Surrogate-model predictions

We ran ML-estimated HSE06 on silicon at an aluminum site next to zinc substituting for aluminum in w-AlN and found that its stabilization energy of the pair in Si_Al(+1) + Zn_Al(-1) → Si_Al–Zn_Al(0) is 0.64 eV.

When a nearest-neighbor pair of F in place of one O atom and substitutional Cl on the O sublattice in A-La2O3 is calculated with ML-predicted HSE06, the binding energy (Fermi level at the conduction band's bottom) is 0.38 eV.

When a complex of B on the Ge site and a Mg_Ge substitution in diamond-cubic Ge is calculated with surrogate HSE06, the stabilization energy of the pair in B_Ge(-1) + Mg_Ge(-2) → B_Ge–Mg_Ge(-3) is -0.39 eV.

When vanadium at an interstitial site complexed with vanadium at an interstitial site in 4H-SiC in P6_3mc, #186 is calculated with surrogate HSE06, the binding energy Eb (vanadium_i^{•} + vanadium_i^{•} ⇌ (vanadium_i-vanadium_i)^{••}, energy cost of separating the pair) is 1.3 eV.

We ran surrogate HSE06 on Si at a site normally held by O immediately neighbouring substitutional Mg on the Al site in rhombohedral LaAlO3 and found that its binding energy associated with Mg_Al(-1) + Si_O(-2) → Mg_Al–Si_O(-3) is -0.39 eV.

We ran estimated HSE06 on Cu on Ga's site next to Ga on N's site in wurtzite GaN and found that its charge-conserving binding energy for Cu_Ga(-1) + Ga_N(+1) → Cu_Ga–Ga_N(0) is 3.22 eV.

When a nearest-neighbor pair of N substituting for O and Cl at an O site in rutile GeO2 in P42/mnm is calculated with ML-predicted HSE06, the binding energy (positive if they attract) (Cl_O(+1) + N_O(+3) → Cl_O–N_O(+4)) is -0.52 eV.

When Cl at a site normally held by O directly beside the Si_Zn substitutional defect in wurtzite ZnO in P63mc is calculated with surrogate HSE06, the fixed-charge binding energy (q = +3) is -1.72 eV.

When P on the Si site beside Be on the Si site in α-quartz SiO2 is calculated with estimated HSE06, the binding energy (positive if they attract) (Be_Si(-2) + P_Si(-1) → Be_Si–P_Si(-3)) is -0.74 eV.

When the Na-on-Ga substitution in the first coordination shell of a vacant Ga site in zinc-blende GaAs in F-43m is calculated with ML-HSE06, the binding energy (Fermi level at mid-gap) is 0.18 eV.

When the nearest-neighbour pair of Mg at a site normally held by Sn and C on the O sublattice in rutile SnO2 in P42/mnm is calculated with estimated HSE06, the complex binding energy, C_O(+4) + Mg_Sn(-2) → C_O–Mg_Sn(+2) is 4.53 eV.

We ran ML-predicted HSE06 on the Na_i-Ni_i pair in monoclinic ZrO2 in P21/c and found that its binding energy for E_F pinned at the conduction band's bottom is 0.51 eV.

When a V_In vacancy beside a Ba_In substitution in zinc-blende InP in F-43m is calculated with surrogate HSE06, the energy gain upon Ba_In(-1) + v_In(0) → Ba_In–v_In(-1) is 1.14 eV.

We ran ML-estimated HSE06 on In on Si's site next to interstitial vanadium (V, which isn't a vacancy) in diamond cubic Si in Fd-3m and found that its pair binding energy (positive if bound) for In_Si^{-1} + vanadium_i^{+2} -> (In_Si–vanadium_i)^{+1} is 1.12 eV.

When a single Sr atom replacing B immediately neighbouring C at a site normally held by As in cubic BAs in F-43m is calculated with ML-estimated HSE06, the energy gain upon C_As(-1) + Sr_B(-1) → C_As–Sr_B(-2) is 0.43 eV.

When an extra, interstitial Li atom beside a C_Y substitution in bixbyite Y2O3 is calculated with estimated HSE06, the binding energy in the neutral charge state is 3.03 eV.

When a vacancy on the O sublattice with the N interstitial as its nearest neighbour in baddeleyite-type HfO2 is calculated with ML-predicted HSE06, the binding energy (positive if they attract) (v_O(+2) + N_i(-3) → v_O–N_i(-1)) is 3.81 eV.

We ran ML-estimated HSE06 on Mg on Zn's site next to P on Te's site in zinc-blende ZnTe and found that its pair binding energy for a Fermi level at the valence band's top is 0.27 eV.

When Al on Si's site next to Zr on Si's site in β-Si3N4 is calculated with ML-predicted HSE06, the association energy for Al_Si(-1) + Zr_Si(0) → Al_Si–Zr_Si(-1) is -0.03 eV.

When the Al_Si-Y_Zr pair in ZrSiO4 in I41/amd is calculated with ML-predicted HSE06, the equilibrium binding energy at the valence band's top is 0.34 eV.

When the nearest-neighbour pair of one Te atom in place of a host O atom and the Si_Al substitutional defect in corundum (Al2O3) is calculated with ML-estimated HSE06, the association energy for Si_Al(-2) + Te_O(0) → Si_Al–Te_O(-2) is 1.41 eV.

We ran surrogate HSE06 on Ni in place of one Si atom paired with a P_O substitution in orthorhombic Si2N2O and found that its charge-neutral pair binding energy is 3.1 eV.

We ran ML-estimated HSE06 on the first-neighbour pair formed by a single Zr atom replacing Ca and an extra H atom between lattice sites in fluorite CaF2 and found that its binding energy of the complex formed via Zr_Ca(+2) + H_i(+1) → Zr_Ca–H_i(+3) is -0.69 eV.

We ran ML-predicted HSE06 on a single F interstitial as a nearest neighbour of a single Ag atom replacing Si in SiGe, ordered as zinc blende (the real alloy is random) and found that its binding energy at E_F = the conduction band's bottom is -0.08 eV.